| Formula | Space group | Method | Phonon-limited resistivity at 300 K [μΩ cm] |
|---|---|---|---|
| WHf3 | #8 | ML-PBEsol+SOC | 91 |
| V3Co2Pt3 | Pmmm | ML-DFT (r2SCAN) | 27.1 |
| Zn3Ag6Mg2 | #12 | ML-DFT (PBEsol) | 6.3 |
| Sb3Sn | I41/amd | ML-DFT (r2SCAN) | 19.5 |